| formula | space group | case | method | remark | result |
|---|---|---|---|---|---|
| Rh | Fm-3m | aluminum dissolved at low concentration | ML-r2SCAN | - | ΔH_sol (elemental solute reference) -2.01 eV |
| RbLa5Se8 | C2/m | - | ML-r2SCAN+rVV10 | - | estimated electronic band gap 2.07 eV |
| Zr8In4CN3 | P-3m1 | - | ML-r2SCAN | - | intrinsic resistivity at 300 K 36.4 μΩ·cm |
| LiInSe2 | Pna2_1 | Ca atom occupying a Li lattice site | ML-DD-RSH-CAM | further charges may be stable | (+1/0) level relative to the valence band maximum 3.17 eV |
| ZrRu2 contact to Ge(111) | - | - | ML-r2SCAN with HSE06 band edges | this method failed a lab check | Schottky barrier to the conduction band 0.48 eV |
| Tl3HfF9 | Cc | - | ML-r2SCAN | - | hole mass 6.3 m₀ |
| K2Rb2CuAs3Pd | Cmc2_1 | - | ML-r2SCAN+rVV10 | - | εs 10.9 |
| fcc Ag(111)/monoclinic LaNbO4(110), fit 3 | - | - | ML-r2SCAN+rVV10 with HSE06 band edges | this method failed a lab check | Schottky barrier to the conduction band 2.60 eV |
| Na2S | Fm-3m | - | ML-r2SCAN | - | εs 5.97 |
| ErSi contact to O-terminated diamond(110) | - | - | ML-r2SCAN with HSE06 band edges | this method failed a lab check; 4f levels left out | Schottky barrier to the conduction band 2.61 eV |
| K12NdBi2Br7O7 | Fdd2 | Ag on Bi's site | an ML model of the study of a defect (r2SCAN, against HSE06's band edges) | further charges may be stable | defect formation energy at mid-gap under the most favorable growth conditions 1.24 eV |
| MgGa2N2 | R-3m | at T = 300 K | ML-r2SCAN | - | lattice thermal conductivity without isotope scattering 24.7 W/m·K |
| ordered SnAs0.2P0.8 | Immm | neutral As-site vacancy, As-rich conditions | ML-r2SCAN | - | defect formation energy 1.00 eV |
| RbSmHgTe3 | Cmcm | - | ML-r2SCAN+rVV10 | - | ΔEf -1.18 eV per atom |
| Td-MoTe2–monolayer MoSi2N4 interface | - | - | ML-r2SCAN+rVV10 with HSE06 band edges | this method failed a lab check | Schottky barrier to the conduction band 1.03 eV |
| Na4PbNp3S8 | I4/mmm | - | ML-r2SCAN | - | ΔEf -1.69 eV per atom |
| La8ZnIn2 | C2/m | - | ML-r2SCAN | - | ΔEf -0.31 eV per atom |
| hexagonal GaS(0001)/SiC(111)B [F-43m] stack | - | - | ML-r2SCAN+rVV10 with HSE06 band edges | - | valence band offset Ev(film) − Ev(substrate) -0.85 eV |
| ordered Ge0.625Si0.375O2 | P3_121 | (10-11)-oriented surface | ML-r2SCAN | - | surface energy 1.21 J m⁻² |
| ordered GeSe0.25S0.75 | P-1 | (1-12)-oriented surface, from the bulk band edges | ML-r2SCAN+rVV10 | - | IP 5.30 eV |
| orthorhombic Ir3Si4(100)/rhombohedral CaSnF6(11-20), fit 2 | - | - | ML-r2SCAN+rVV10 with HSE06 band edges | this method failed a lab check | Schottky barrier to the conduction band 1.11 eV |
| CaYCo4 | P2_12_12_1 | (001)-oriented surface | ML-RPBE | - | RPBE Ead(CH3) 0.35 eV |
| ScZnPS | P3m1 | - | ML-r2SCAN+rVV10 | - | conduction-band effective mass 0.74 m₀ |
| Hf8SnGe4Pb3O32 | P-1 | - | ML-r2SCAN | - | bulk modulus K 193 GPa |